ML estimates for materials that may not exist (not first-principles results).

With ML-r²SCAN, we obtain for MgZnSi6N8O2 (space group P1) a ΔH_f of -1.5 eV/atom.

With ML-r²SCAN+rVV10, we obtain for P213 CoSi(100) on top of Pnma CsPbBr3(010), lattice match 2 (remark: this method failed a lab check) a separation work of 0.8 J m-2.

With ML-r²SCAN+rVV10, we obtain for ordered Hg0.5Zn0.5Se (space group Fdd2) (T/K = 300) a lattice thermal conductivity without isotope scattering of 0.7 W/mK.

With ML-r²SCAN+U, we obtain for Ca2NiPoO6 (space group P21/c) a ΔH_f of -2.0 eV/atom.

With an ML model of a dielectric-dependent hybrid+SOC, we obtain for β-AlGaO3/β-Al1.5Ga0.5O3 on β-Ga2O3(−201) (remark: this method failed a lab check) a conduction band offset ΔE_c (positive if lower in the first layer) of 0.4 eV.

Calculations on Cu7Zn4In (space group P-1) with ML-r²SCAN+rVV10 yield an estimated E_g of 0.0 eV.

With ML-r²SCAN, we obtain for Fe2Ru3Ga (space group Cmmm) a shear modulus of 113 GPa.

With ML-r²SCAN+rVV10, we obtain for In2SiSe (space group I-42d) (T/K = 300) a lattice thermal conductivity without isotope scattering of 7 W/mK.